Estimated by a model fitted to DFT

At the ML-predicted r²SCAN+rVV10 level, YCo$_5$(11$\bar{2}$1) grown on CuSe$_2$(010) shows an interfacial work of separation of 2.71 J m-2.